Machine-learning estimates, not calculations

P6₃/mmc MnSb(101̄1) on a Fm3̄m Cu(110) substrate by estimated r2SCAN+rVV10 → work of interfacial separation 2.4 J/m²